Machine-learning estimates (not calculations)

We ran ML-r2SCAN on tetragonal Ge5Al3(114) surface (I4/mmm, no. 139) and found that its E_vac − E_F is 4.51 eV. We ran ML-HSE06 + spin-orbit coupling on Al0.625Ga0.375P/Zn0.75Mg0.25S0.75Te0.25 on GaAs0.6875P0.3125(001) (remark: this method failed a lab check) and found that its conduction band offset E_c(Zn0.75Mg0.25S0.75Te0.25) − E_c(Al0.625Ga0.375P) is 0.25 eV. We ran ML-r2SCAN+rVV10 on Au(110)/Bi2Se3 monolayer and found that its W_ad (unrelaxed) is 0.82 J/m2. We ran ML-r2SCAN, with HSE06's ε∞ on triclinic Mo4Cu5Mg2O16 (P-1, no. 2) and found that its static dielectric constant κ is 15.4. When HfInC (P-3m1) is calculated with ML-r2SCAN, the predicted VBM–CBM gap is 0.00 eV. We ran ML-r2SCAN on hexagonal InBa3B9O18 (P63/m, no. 176) and found that its r2SCAN electronic dielectric constant is 2.82. When tetragonal Al3ZnSb6Ir7S3(116) surface (I-4m2, no. 119) is calculated with ML-RPBE, the energy of hydrogen adsorption with the revised Perdew–Burke–Ernzerhof (RPBE) functional is -0.50 eV. We ran ML-HSE06 + spin-orbit coupling on an In0.5625Ga0.4375As/In0.625Al0.375As0.875P0.125 heterostructure, pseudomorphic on InP(001) (remark: this method failed a lab check) and found that its valence band offset E_v(In0.5625Ga0.4375As) − E_v(In0.625Al0.375As0.875P0.125) is 0.23 eV. When one nickel and one vanadium atom with their lattice sites swapped in monoclinic IrNi3V (Cm, no. 8) (charge: 0) is calculated with ML-r2SCAN, the close anti-site pair energy is 0.36 eV. We ran ML-r2SCAN on the crystalline WZrN2–Al2O3 interface, with 2 O/nm² at the interface (remark: a learned potential made the glass) and found that its W_sep (unrelaxed) is 2.97 J/m2. We ran ML-r2SCAN on tetragonal Cu4TiSi3 (P4/mmm, no. 123) and found that its K_0 is 151 GPa. When trigonal Ti2HfBS3 (P-3m1, no. 164) is calculated with ML-r2SCAN, the K_0 is 64 GPa. We ran ML-r2SCAN on orthorhombic MgB6N6 (Pmm2, no. 25) and found that its predicted VBM–CBM gap is 0.82 eV. When the Mg(0001)/FeAl3Si2(001) interface is calculated with ML-r2SCAN+rVV10 (remark: this method failed a lab check), the work of separation is 1.81 J/m2. When orthorhombic Nb3KSi3O17 (Ibam, no. 72) is calculated with ML-HSE06, the predicted VBM–CBM gap is 3.98 eV. When the (114) surface of Pd3Sb (I4/mmm) is calculated with ML-r2SCAN, the F adsorption energy (r2SCAN) is 0.06 eV. We ran ML-DD-RSH-CAM with spin-orbit coupling on monoclinic CuY3O5 (C2/m, no. 12) and found that its predicted VBM–CBM gap is 4.89 eV. We ran ML-r2SCAN+U on rhombohedral CoFeO3(0001) surface (R-3, no. 148) and found that its ionisation energy is 5.42 eV. When bilayer MnAsSe is calculated with ML-r2SCAN+rVV10 (remark: this method failed a lab check), the work of separation is 0.456 J/m2. We ran ML-r2SCAN on Co3RuAl4 (Im-3m) and found that its shear modulus of elasticity is 135 GPa. We ran ML-r2SCAN on orthorhombic RhNi2InF12 (P212121, no. 19) and found that its m_e* is 18.9 m₀. When tetragonal Hg3Sn5Cd2I10(110) surface (I-42d, no. 122) is calculated with ML-r2SCAN+rVV10, the specific surface energy is 0.20 J/m2. When neutral Vac_Mo in orthorhombic Mn2MoB4 (Immm, no. 71) (Mo-rich) is calculated with ML-r2SCAN, the formation energy is 1.79 eV. We ran ML-r2SCAN with HSE06 band edges on P on Si's site in SiS2 (I-42d) (remark: further charges may be stable) and found that its acceptor ionization energy (-1/0) is 2.70 eV.